Values estimated by a neural network for materials that may not exist:

When K$_{2}$Fe$_{2}$P$_{2}$O (P$\bar{1}$) is calculated with ML-DFT (r2SCAN), the energy difference between the first and second conduction bands is 0.31 eV.